According to ML-r2SCAN+rVV10 shifted to the HSE06 gap, C6H5BrN2 (P21/c) has a direct absorption edge (α = 1 μm⁻¹) of 3.7 eV.

At the ML-r2SCAN shifted to the HSE06 gap level, LiMnPaS4 (Imma) shows a direct absorption edge (α = 1 μm⁻¹) of 2.3 eV.

At the ML-r2SCAN+rVV10 shifted to the HSE06 gap level, Na2Sr2Te3 (C2/c) shows a direct absorption edge (α = 1 μm⁻¹) of 3.2 eV.

At the ML-r2SCAN shifted to the HSE06 gap level, Be2PSe (R3m) shows a direct absorption edge (α = 1 μm⁻¹) of 3.2 eV.

At the ML-r2SCAN shifted to the HSE06 gap level, Gd2Cr3S12 (P-3c1) shows a direct absorption edge (α = 1 μm⁻¹) of 1.5 eV.

At the ML-r2SCAN shifted to the HSE06 gap level, LiGdF6 (R-3) shows a direct absorption edge (α = 1 μm⁻¹) of 4.1 eV.

At the ML-r2SCAN+U shifted to the HSE06 gap level, Y2MnLaO6 (P21/c) shows a direct absorption edge (α = 1 μm⁻¹) of 3.0 eV.

According to ML-r2SCAN shifted to the HSE06 gap + spin-orbit coupling, Ca5PbTe6 (C2/m) has a direct absorption edge (α = 1 μm⁻¹) of 2.7 eV.

According to ML-r2SCAN shifted to the HSE06 gap, Ba3(BO3)P (P63/mmc) has a direct absorption edge (α = 1 μm⁻¹) of 2.5 eV.

According to ML-r2SCAN+U+rVV10 shifted to the HSE06 gap, NaFeI3 (P2221) has a direct absorption edge (α = 1 μm⁻¹) of 3.3 eV.

According to ML-r2SCAN+U shifted to the HSE06 gap, MgYVMo3O14 (P212121) has a direct absorption edge (α = 1 μm⁻¹) of 4.6 eV.

According to ML-r2SCAN+rVV10 shifted to the HSE06 gap, TlAgCu2Cl4 (P213) has a direct absorption edge (α = 1 μm⁻¹) of 3.9 eV.